Nb(110) contact to 1L PbI2 by ML-r2SCAN+rVV10 -> unrelaxed separation energy per unit area 2.29 J m⁻²
Cd(0001) on BN(0001) (layered boron nitride structure) by ML-r2SCAN+rVV10 with HSE06 band edges -> n-type Schottky barrier 2.69 eV
Mn5HfPd6 (space group Immm) by ML-DFT-r2SCAN -> plasma frequency 2.73 eV
hexagonal InAl3C3 (space group P63/mmc), aluminum-on-indium antisite defect (Al(In)), optimal growth conditions for forming the defect by ML-r2SCAN with HSE06 band edges (remark: further charges may be stable) -> formation energy ΔEf with the Fermi level at the center of the bandgap 0.44 eV
Ir(111) contact to 1L MoSe2 by ML-r2SCAN+rVV10 -> unrelaxed separation energy per unit area 1.24 J m⁻²
interface of AlP with Al0.1875Ga0.8125As, coherently strained to (001)-oriented GaP by ML-HSE06 + SOC (remark: this method failed a lab check) -> conduction band lineup (Al0.1875Ga0.8125As measured from AlP) 0.56 eV
orthorhombic SrCdGeO4 (space group Ama2) by ML-DFT-r2SCAN -> static εr 9.9
Co(0001) contact to 1L WSSe (S side down) by ML-r2SCAN+rVV10 with HSE06 band edges (remark: this method failed a lab check) -> n-type Schottky barrier 0.58 eV
tetragonal Ce5B2Ni5 (space group P4/ncc) by ML-DFT-r2SCAN -> modulus of rigidity (G) 26.9 GPa
monoclinic TiS3 (space group P21/m), bromine at the sulfur position (Br(S)) by ML-r2SCAN+rVV10 with HSE06 band edges (remark: further charges may be stable) -> (+1/0) thermodynamic transition level above the valence band edge 0.98 eV
triclinic C11H12N2OS (space group P-1) by ML-r2SCAN+rVV10 -> modulus of rigidity (G) 5.5 GPa
orthorhombic Sc3Mn3Co8Ge2 (space group Amm2), neutral vacancy on the cobalt sublattice (V(Co)), cobalt chemical potential at its upper limit by ML-DFT-r2SCAN -> formation enthalpy 0.97 eV